Surrogate-model predictions for possibly hypothetical materials

We ran ML-evGW0 on Cr₂Ga₈Sn₂GeC₈ (#2) and found that its estimated bandgap is 0.37 eV. We ran ML-HSE06 on YPaN₂Se (#107) and found that its estimated bandgap is 2.39 eV. We ran ML-HSE06 on RaSrCrAmO₆ (#15) and found that its estimated bandgap is 2.16 eV. When CaMg₇I₄N₄ (#2) is calculated with ML-HSE06, the estimated bandgap is 3.24 eV. We ran ML-HSE06 on TlNbO₄ (#13) and found that its estimated bandgap is 3.61 eV. When BiCu₈Mg₄Ge₄Se₁₅ (#8) is calculated with ML-HSEsol, the estimated bandgap is 0.00 eV. We ran ML-HSE06 on tribasic magnesium phosphate (Mg₃(PO₄)₂) (#111) and found that its estimated bandgap is 6.64 eV. When ZrZnBi4B2S2O16 (Cm) is calculated with ML-HSE06, the estimated bandgap is 3.81 eV. We ran ML-HSE06 on Ag₂ZrS₃ (#9) and found that its estimated bandgap is 1.78 eV. We ran ML-HSE06 on KNaLiAgN₄O₈ (#194) and found that its estimated bandgap is 3.56 eV. When MgCd₃Si₄P₈ (#9) is calculated with ML-HSEsol, the estimated bandgap is 2.12 eV. We ran ML-HSE06 on CsKTeAtWAu (#40) and found that its estimated bandgap is 0.99 eV. We ran ML-HSE06 on LaZnInTe₃ (#11) and found that its estimated bandgap is 1.23 eV. We ran ML-HSE06 on Hf3S8N10O25 (Pm) and found that its estimated bandgap is 3.96 eV. We ran ML-HSE06 on AgCrO₃H (#12) and found that its estimated bandgap is 2.58 eV. When BaCd₂Sb₂ (#164) is calculated with ML-HSE06, the estimated bandgap is 0.62 eV. When Li₃Ag₃As₂I₄F₁₂ (#198) is calculated with ML-HSE06, the estimated bandgap is 2.95 eV. When CoSbNO₆ (#163) is calculated with ML-HSE06, the estimated bandgap is 3.62 eV. We ran ML-HSE06 on Hf₂Ni₂Ag (#127) and found that its estimated bandgap is 0.00 eV. We ran ML-G0W0 with spin-orbit coupling on HgBe₂Te₃ (#9) and found that its estimated bandgap is 2.26 eV. When CsNaMgSnSe₄ (#15) is calculated with ML-HSE06, the estimated bandgap is 2.64 eV. We ran ML-G0W0 with spin-orbit coupling on Ra₃Mn₄Be₂P₆ (#139) and found that its estimated bandgap is 0.86 eV. When C₂₀H₁₂CuN₂Ge₄ (#14) is calculated with ML-HSE06, the estimated bandgap is 1.95 eV. When Ba₁₅Zr₄Ti₁₂GeO₄₈ (#8) is calculated with ML-HSE06, the estimated bandgap is 3.10 eV. When Sr₂La₂O₅ (#63) is calculated with ML-HSE06, the estimated bandgap is 4.54 eV. We ran ML-HSE06 on Y₂Au₃Sc₅O₁₀ (#63) and found that its estimated bandgap is 1.50 eV. When Zn₇Al₂Ni₂BiTe₈ (#115) is calculated with ML-HSE06, the estimated bandgap is 0.05 eV. When Bi2O2(TeO3) (Aem2) is calculated with ML-HSE06, the estimated bandgap is 3.26 eV. We ran ML-HSE06 on Fe2AlSi4 (Fmm2) and found that its estimated bandgap is 0.00 eV. We ran ML-HSE06 on TiNiRh₂ (#63) and found that its estimated bandgap is 0.00 eV. We ran ML-HSE06 on La₄BBrCl₄ (#12) and found that its estimated bandgap is 0.00 eV. When BaReSbO₇ (#148) is calculated with ML-GW (G₀W₀@r2SCAN), the estimated bandgap is 5.10 eV.